Machine-learning estimates for possibly hypothetical materials (not calculations)

We ran an ML model of the study of adsorption in HSE06 (starting from r2SCAN's structures) on the tetragonal TaAuPd$_2$(001) surface (space group I4/mmm, No. 139) and found that its adsorption energy of H by HSE06 is -0.33 eV.
When Si$_9$P$_{77}$C$_{14}$ glass (at.%, density 1.639 g/cm³) is calculated with ML-r2SCAN+rVV10 (remark: a learned potential made the glass), the Young's modulus is 39.7 GPa.
We ran ML-r2SCAN+rVV10 on monoclinic BaY$_4$MgPo$_8$ (space group C2, No. 5) and found that its formation energy is -1.34 eV per atom.
We ran ML-r2SCAN+rVV10 on a Ta (110) coating on Sr-terminated SrVO$_3$ (001) (cubic perovskite structure) (remark: this method failed a lab check) and found that its work of separation is 1.74 J/m².
We ran an ML model of a learned potential on (GeO$_2$)$_{0.592}$(Y$_2$O$_3$)$_{0.254}$(Al$_2$O$_3$)$_{0.155}$ glass and found that its density is 4.16 g/cm³.
When YZrSn (space group P4/nmm) is calculated with ML-r²SCAN, the predicted band gap is 0.00 eV.
When the cubic Laves phase NdMg$_2$ (100)/hexagonal MnAs (10-11) interface is calculated with ML-r2SCAN+rVV10 (remark: this method failed a lab check), the work of separation is 2.24 J/m².
When KAg2GaO3 (space group Pc) is calculated with ML-HSE, the predicted band gap is 2.08 eV.
When the 3C-SiC (001)/TiSi interface is calculated with ML-r2SCAN with HSE06 band edges (remark: this method failed a lab check), the electron barrier is 0.29 eV.
We ran ML-r2SCAN and r2SCAN+rVV10 on monoclinic HgMg$_2$Te$_3$ (space group Cc, No. 9) and found that its static dielectric constant is 10.4.
We ran ML-r2SCAN+rVV10 on the tetragonal TaO$_2$ (100)/B2 NdCd (110) interface (remark: this method failed a lab check) and found that its work of separation is 1.88 J/m².
We ran ML-r²SCAN on a-SiO$_2$/a-HfO$_2$ (oxide layer: 75% Sn + 25% Sm) (remark: a learned potential made the glass; this method failed a lab check; the HfO2 is largely crystalline) and found that its threshold shift is -0.137 V.
When Ag$_{30}$Ga$_{15}$Te$_{55}$ glass (at.%) is calculated with ML-r2SCAN+rVV10 (remark: a learned potential made the glass), the formation energy is -0.09 eV/atom.
We ran ML-r²SCAN on Mo$_{71}$Pt$_4$N$_{25}$ glass (at.%) (remark: a learned potential made the glass) and found that its density is 9.77 g/cm³.
When the Cu–Pb antisite pair in hexagonal Ti$_5$CuPb$_3$ (space group P6$_3$/mcm, No. 193) (charge: 0) is calculated with ML-r²SCAN, the energy to exchange two nearby atoms is 1.05 eV.
We ran ML-r2SCAN+rVV10 on the (100) surface of Pr2UCl6 (space group Fm-3m) and found that its work function is 3.17 eV.
We ran an ML model of a dielectric-dependent hybrid+SOC on CaSnO3/Ba0.5Ca0.5TiO3 on La0.5Y0.5ScO3(001) (remark: this method failed a lab check) and found that its hole barrier from the first layer into the second is -1.02 eV.
When Cs4KRb3Zn2In4As8 (space group Pccm) is calculated with ML-r2SCAN, quasi-harmonic to first order, the mean linear thermal expansion at 300 K by r2SCAN is 23.3 10⁻⁶/K.
We ran ML-r2SCAN+rVV10 on the rhombohedral La$_2$GeI$_2$ (0001)/monoclinic YTaO$_4$ (010) interface (remark: this method failed a lab check) and found that its work of separation is 0.24 J/m².
When Si on Mo's site in LaMo2O6(IO3) (space group R-3m) is calculated with ML-r2SCAN with HSE06 band edges (remark: further charges may be stable), the transition level above valence band (0/-1) is 1.59 eV.
When the (0001) surface of SrBi2 (space group P-3m1) is calculated with ML-r²SCAN, the work function is 3.46 eV.
We ran ML-r2SCAN+rVV10 on trigonal dicesium hexachloroplutonate (Cs$_2$PuCl$_6$) (space group P-31m, No. 162) and found that its mean electron effective mass is 27.3 electron masses.
When the hexagonal LaPd$_2$Cd$_3$(21-31) surface (space group P6/mmm, No. 191) is calculated with ML-r²SCAN, the work function is 3.66 eV.
We ran ML-r2SCAN+rVV10 on Si$_{0.56}$La$_{0.39}$Y$_{0.05}$O$_{1.32}$N$_{0.31}$ glass (remark: a learned potential made the glass) and found that its Young's modulus is 89 GPa.